- Zr(0001)/MoN(10−10) interface: ML-r2SCAN+rVV10 (remark: this method failed a lab check) interfacial cleavage energy 4.36 J m⁻²